# A fitted model's guesses for known or invented materials

ML-r²SCAN+rVV10 run on Co(0001) on NaTaO3(010) (orthorhombic perovskite structure) (remark: this method failed a lab check) finished: ideal work of separation (W_sep) = 0.72 J m-2
ML-r2SCAN run on Mg3N2OSr in No. 123 finished: effective mass of a hole (m*_h) = 0.82 m0
ML-HSE06 run on CaF12Sb2 in No. 5 finished: electronic part of the relative permittivity (ε_el) = 1.95
ML-r²SCAN+rVV10 run on stack of two MgAsSe3 monolayers (remark: this method failed a lab check) finished: interfacial work of separation = 0.242 J m-2